# Approximate values from a learned model for materials that may not exist (not calculations)

* InLa (space group C2/m), (100)-oriented surface: ML-r2SCAN meta-GGA r2SCAN-calculated hydrogen adsorption energy ΔE_H -0.55 eV